These calculated values have been blurred a little, so none is exact.

Checked the approximate HSE06 transition level above valence band (+2/+1) for Hf on Y's site next to a vacancy of O in cubic Y2O3 (Ia-3) and got 3.8 eV.
Approximate HSE06 puts the transition level above valence band (0/-2) for the vacancy-sulfur pair (V_N–S_N) in BN (F-43m, no. 216) (remark: S_N–v_N(0) can rearrange into a lower defect; S_N–v_N(-2) can rearrange into a lower defect; S_N–v_N(-2) has rearranged away from the named sites; S_N–v_N can rearrange into a lower defect) at about 5.2 eV.
System: S on N's site next to Si on Al's site in wurtzite AlN (P63mc); functional: approximate r2SCAN; transition level above valence band (+1/0): about 4.05 eV.
In the case of magnesium on the aluminum site in rhombohedral perovskite LaAlO3, the transition level above valence band (0/-1) from approximate HSE06 is 0.40 eV.
Property: transition level above valence band (+2/+1); system: the vacancy-aluminum pair (V_O–Al_Sn) in tetragonal rutile SnO2; approximate HSE06 value: about -0.3 eV.
The approximate PBE0 number for the transition level above valence band (+4/+2) of the lanthanum-carbon pair (La_Al–C_O) in corundum (Al2O3) (remark: C_O–La_Al(+4) may not be converged; the host may rearrange around C_O–La_Al(+2); the host may rearrange around C_O–La_Al(+4)) is about 2.43 eV.
The entry for the nitrogen-lanthanum pair (N_O–La_Zr) in ZrSiO4 (I41/amd, no. 141) (remark: La_Zr–N_O(+4) may not be converged; La_Zr–N_O(+3) may not be converged; the host may rearrange around La_Zr–N_O(+3); the host may rearrange around La_Zr–N_O(+4)) records the approximate PBE0 transition level above valence band (+4/+3) as about 1.09 eV.
For the copper-zirconium pair (Cu_i–Zr_Hf) in monoclinic HfO2, approximate HSE06 gives the transition level above valence band (+1/-1) as about 5.5 eV.
We consider the vacancy-titanium pair (V_Si–Ti_Hf) in zircon-type HfSiO4 (remark: Ti_Hf–v_Si(-4) may not be converged; Ti_Hf–v_Si can rearrange into a lower defect), for which the approximate PBE0 transition level above valence band (-3/-4) is about 3.3 eV.
Estimated transition level above valence band (-2/-4) for the vacancy-hafnium pair (V_Ge–Hf_Ge) in α-quartz GeO2 (remark: Hf_Ge–v_Ge(-2) can rearrange into a lower defect; Hf_Ge–v_Ge(-4) may not be converged) (approximate PBE0): about 5.2 eV.
If approximate r2SCAN is used for the vacancy-hafnium pair (V_Ga–Hf_Ga) in beta-Ga2O3 (remark: Hf_Ga–v_Ga can rearrange into a lower defect), the resulting transition level above valence band (0/-2) is 0.8 eV.
The transition level above valence band (-1/-2) for O on N's site next to a vacancy of Si in Si2N2O (Cmc21) (remark: O_N–v_Si can rearrange into a lower defect), according to approximate r2SCAN, is 2.23 eV.
The predicted transition level above valence band (+1/0) for the germanium-beryllium pair (Ge_C–Be_C) in C (Fd-3m, no. 227) (remark: at or just beyond a band edge in HSE06), using approximate HSE06, is 0.29 eV.
Our approximate r2SCAN estimate of the transition level above valence band (+4/+2) for the oxygen-oxygen pair (O_C–O_C) in 4H-SiC (remark: O_C–O_C(+4) may not be converged) is 0.39 eV.
